Output of a DFT surrogate for possibly hypothetical materials (not calculations):

Compound; Functional; Remark; Static k value
amorphous Si84Sr16 oxynitride with 47% N; ML-r2SCAN; a learned potential made the glass; 7.8
amorphous Si70Al16B9Ni5 oxide; ML-r2SCAN; a learned potential made the glass; 4.29
amorphous 71.8SnO2-15.4CaO-10.3SiO2-2.6In2O3 (mol%); ML-r2SCAN; a learned potential made the glass; 13.4
amorphous 76.9BaO-13.6Ta2O5-4.7La2O3-4.7SrO (mol%); ML-r2SCAN; a learned potential made the glass; 16.3
amorphous 94.7SiO2-3.7B2O3-1.6Al2O3 (mol%); ML-r2SCAN; a learned potential made the glass; 3.78
amorphous 56SnO2-19In2O3-25SiO2 (mol%); ML-r2SCAN; a learned potential made the glass; 12.7
amorphous 73.3SiO2-14.7TiO2-4.7Al2O3-7.3CaO (mol%); ML-r2SCAN; a learned potential made the glass; 5.70
amorphous 57.5Bi2O3-25.2ZrO2-17.3HfO2 (mol%); ML-r2SCAN; a learned potential made the glass; 25.5
amorphous Al40Zn38In22 oxide; ML-r2SCAN; a learned potential made the glass; 11.5
amorphous Sb27Ge6Se67; ML-r2SCAN; a learned potential made the glass; 20.2
amorphous 50SiO2-50TiO2 (mol%); ML-r2SCAN; a learned potential made the glass; 9.4
amorphous 41.1Bi2O3-37.5Ta2O5-21.4HfO2 (mol%); ML-r2SCAN; a learned potential made the glass; 24.5